Every entry in this file is a machine-learned estimate of what the listed functional would return, not a calculated or measured result. Some random noise has been added.

System: a layer of Ba(110) on a substrate of TiC(110) with sulfur at an areal density of 8.5 nm^-2 sandwiched between them (remark: not checked against measurements); functional: ML-estimated r²SCAN; relaxed separation work: 1.0 J/m2.
In the case of the Au(111)/RuO2(101) junction incorporating magnesium impurities at 7.2e14 cm⁻² (remark: not checked against measurements), the film-substrate work of separation (including relaxation, with the impurity remaining on the surface where it is more stable) from ML-estimated r²SCAN is about 1.0 J/m2.
With ML-estimated r2SCAN+rVV10, the film-substrate work of separation (including relaxation, with the impurity remaining on the surface where it is more stable) for NiSi(011) coated with Pb(001), with an amount of hydrogen equivalent to 0.44 ML at the boundary (remark: this method has passed no lab check, and failed one on pairs that react) is 1.0 J/m2.
The ML-estimated r2SCAN+rVV10 prediction for the impurity-modified work of separation of Fe(110) on PtCoO2(11-20) with chlorine at 3/4 monolayer coverage trapped beneath the film (remark: this method has passed no lab check, and failed one on pairs that react) is about 0.72 J/m2.
The work of separation (relaxed, with the impurity staying on whichever surface gives the lower energy) obtained with ML-estimated r²SCAN for the Pd(001)-on-Y2O3(110) interface carrying oxygen impurities at 2.5e14 cm⁻² (remark: not checked against measurements) is 1.43 J/m2.
Evaluating the interfacial work of separation (both surfaces relaxed, impurity retained by the one that binds it more strongly) for the CoAl(110)/WSi-terminated W5Si3(110) interface with an amount of chromium equivalent to 0.38 ML (remark: not checked against measurements) with ML-estimated r²SCAN gives 3.57 J/m2.
Result for Cr(110) deposited over an amount of oxygen equivalent to 0.58 ML on VN(110) (remark: not checked against measurements), ML-estimated r²SCAN level, relaxed work of separation (impurity left on the energetically preferred surface): 1.85 J/m2.
The ML-estimated r2SCAN+rVV10 relaxed separation work for Au(111) in contact with TiO2-terminated SrTiO3(001) across an interface containing a sheet density of 6.6e14 sulfur atoms per cm² (remark: this method failed a lab check: a work of adhesion's change between two substrates) is 0.8 J/m2.
In the ML-estimated r²SCAN description of CaO(001) covered first with boron at 0.38 monolayer coverage and then with Pd(001) (remark: not checked against measurements), the work of adhesion (energy per area to part the interface into relaxed surfaces, leaving the impurity where the energy is lower) is 1.8 J/m2.
For the relaxed work of adhesion of Ag(111) on Sr-terminated SrHfO3(010) with an amount of boron equivalent to 0.43 ML where the two meet (remark: this method failed a lab check: a work of adhesion's change between two substrates), ML-estimated r2SCAN+rVV10 yields 1.8 J/m2.
The entry for the W(110)/Y2SiO5(-111) interface after the addition of oxygen at 1/3 monolayer coverage (remark: this method failed a lab check: a work of adhesion's change between two substrates) records the ML-estimated r2SCAN+rVV10 relaxed work of separation as 1.3 J/m2.
As for Cu(001) in contact with N-terminated tungsten carbide-type TaN(0001) across an interface containing 6.7e14 boron atoms per square centimetre (remark: this method has passed no lab check, and failed one on pairs that react), the relaxed separation energy per unit area with ML-estimated r2SCAN+rVV10 comes out at 2.3 J/m2.
Entry for the Pd(111)/Hf-terminated SrHfO3(101) interface with carbon at 0.14 monolayer coverage (remark: not checked against measurements): ML-estimated r²SCAN relaxed work of separation (impurity left on the energetically preferred surface) = 0.96 J/m2.
Entry for Sn(100)/ZnAl2O4(001) with 1.29 ML of boron between film and substrate (remark: this method failed a lab check: a work of adhesion's change between two substrates): ML-estimated r2SCAN+rVV10 relaxed adhesion energy (work per area to split the interface, minimized over which surface keeps the impurity) = about 0.9 J/m2.
Within the ML-estimated r²SCAN approximation, the film-substrate work of separation (including relaxation, with the impurity remaining on the surface where it is more stable) for tungsten carbide-type TaN(10-10) coated with Pb(111), with an amount of hydrogen equivalent to 0.81 ML at the boundary (remark: not checked against measurements) takes the value 0.08 J/m2.
Our ML-estimated r²SCAN estimate of the relaxed separation work (lower of the values for leaving the impurity on the film or on the substrate) for Bi(0001) bonded to MoSi2(110) with chromium impurities at 7.3e14 cm⁻² in between (remark: not checked against measurements) is 2.1 J/m2.
